Estimated by a model fitted to DFT

wurtzite GaN (P63mc), Fe at a site normally held by Ga adjacent to Ga at an interstitial site; ML-predicted HSE06; binding energy for E_F pinned at the conduction band's bottom 1.95 eV